Machine-learning estimates, not calculations

ML-estimated HSE06 gives a complex of zinc at a silicon site and an iron atom at an interstitial site in zircon-type HfSiO4 a binding energy (positive if they attract) (between neutral defects) of 6.51 eV.
ML-HSE06 gives a complex of a lithium atom occupying a gallium site and an oxygen atom at an interstitial site in beta-Ga2O3 a binding energy for all-neutral constituents of 2.1 eV.
ML-HSE06 predicts that a complex of a Cr_i interstitial and a Mn_i interstitial in rock-salt MgO has a stabilization energy of the pair in Cr_i(+3) + Mn_i(+3) → Cr_i–Mn_i(+6) of -2.37 eV.
estimated HSE06 predicts that Fe on Al's site next to interstitial H in sapphire (Al2O3) has an energy released by the reaction Fe_Al(+1) + H_i(+1) → Fe_Al–H_i(+2) of -0.21 eV.
estimated DFT-HSE06 predicts that a substitutional vanadium dopant next to a Li interstitial in diamond cubic Si [Fd3̄m] has an E_bind for E_F at the VBM (positive means attraction) of -0.13 eV.
surrogate HSE06 predicts that F substituting for Te adjacent to Cl substituting for Te in sphalerite-type CdTe has a pair binding energy for a Fermi level at the valence band's top of 0.1 eV.
surrogate HSE06 gives a N_O substitution next to selenium at an oxygen site in alpha-quartz SiO2 [P3221] a neutral binding energy of 0.36 eV.
ML-predicted HSE06 gives the Ca_Sr-Ge_Sr pair in antiferrodistortive SrTiO3 a binding energy of the complex formed via Ca_Sr(0) + Ge_Sr(+2) → Ca_Sr–Ge_Sr(+2) of 0.01 eV.
ML-predicted HSE06 predicts that a complex of one F atom in place of a host O atom and Ca at a site normally held by In at nearest-neighbour separation in bixbyite In2O3 has a Fermi-level-dependent binding energy at the host's own trapped hole's level of 0.21 eV.
ML-predicted HSE06 predicts that F at a site normally held by N next to C substituting for N in wurtzite GaN has a binding energy with the Fermi level at the valence band's top of 0.01 eV.
ML-predicted HSE06 predicts that a nearest-neighbor pair of a Li atom at an interstitial site and W on the Hf site in monoclinic HfO2 has an energy released by the reaction W_Hf(-1) + Li_i(-1) → W_Hf–Li_i(-2) of 1.1 eV.
ML-predicted HSE06 predicts that Ta on Ce's site next to interstitial Cr in ceria (CeO2) [Fm-3m] has a binding energy (positive if they attract) (Ta_Ce(0) + Cr_i(0) → Ta_Ce–Cr_i(0)) of 1.02 eV.